Estimated by a model fitted to DFT

ML-HSE gives a Ti$_{Hf}$-I$_{O}$ pair in baddeleyite-type HfO$_2$ a binding energy (positive if they attract) (I_O(-1) + Ti_Hf(-1) → I_O–Ti_Hf(-2)) of 1.01 eV.
ML-estimated HSE gives a Va$_{Si}$-Ga$_{C}$ pair in 4H-SiC (remark: shallow levels aren't counted) a transition level above valence band (-1/-2) of 2.27 eV.